Output of a DFT surrogate:

| crystal | method | remark | effective work function of the metal on the dielectric [eV] |
|---|---|---|---|
| a-HfO2 with a Ta3V metal gate, with 7 O/nm² at the interface | ML-r2SCAN | a learned potential made the glass; this method failed a lab check | 4.0 |